Surrogate-model predictions

When the nearest-neighbour configuration of a single N atom replacing O and a single Mo atom replacing Ga in monoclinic Ga2O3 is calculated with ML-estimated HSE06 (remark: shallow levels aren't counted), the +2/+1 level below the conduction band minimum is 1.95 eV. We ran ML-estimated HSE06 on the 1NN complex of the Ga-on-Zn substitution with a single Ni interstitial in zinc-blende ZnSe (remark: shallow levels aren't counted) and found that its +2/+1 thermodynamic level below the CBM is 1.89 eV. When C replacing an O atom next to Cl in place of one O atom in periclase (MgO) is calculated with surrogate HSE06 (remark: shallow levels aren't counted), the CBM-referenced depth of ε(+1/0) is 3.38 eV. When Cl occupying one N site and one Ga atom in place of a host N atom on neighbouring sites in wurtzite GaN is calculated with ML-HSE06 (remark: shallow levels aren't counted), the +4/+3 transition level relative to the CBM (downward) is 2.77 eV. We ran estimated HSE06 on O on the N site adjacent to an interstitial vanadium atom in sinoite (Si2N2O) (remark: shallow levels aren't counted) and found that its (3+/2+) triple donor level below the conduction band is 5.36 eV. We ran ML-predicted HSE06 on the Sb_Mo-Ti_Mo pair in bulk 2H-MoS2 (remark: shallow levels aren't counted) and found that its -1/-2 transition level relative to the CBM (downward) is 0.86 eV. We ran ML-HSE06 on N at an As site beside substitutional N on the As sublattice in cubic BAs (F-43m) (remark: shallow levels aren't counted) and found that its ε(0/-1) measured down from the conduction band edge is 0.4 eV. We ran surrogate HSE06 on a vanadium interstitial defect adjacent to a nitrogen substitutional on oxygen in C-type Sc₂O₃ (remark: shallow levels aren't counted) and found that its (4+/5+) defect level below the bottom of the conduction band is 4.87 eV. When a nearest-neighbor pair of tin on the aluminum site and carbon on the aluminum site in α-Al2O3 is calculated with surrogate HSE06 (remark: shallow levels aren't counted), the transition level below conduction band (+2/+1) is 3.73 eV. When the Ba_Hf-Te_O complex in monoclinic HfO2 (P21/c) is calculated with ML-predicted HSE06 (remark: shallow levels aren't counted), the 0/-2 thermodynamic level below the CBM is 2.96 eV. When the V_Si-Li_i pair in 3C-SiC (F-43m) is calculated with ML-HSE06 (remark: shallow levels aren't counted), the transition level below conduction band (+1/0) is 1.84 eV. We ran ML-estimated HSE06 on a nearest-neighbor pair of Se in place of one As atom and an O atom occupying an As site in zinc-blende AlAs (F-43m) (remark: shallow levels aren't counted) and found that its CBM-referenced depth of ε(+2/0) is 1.23 eV.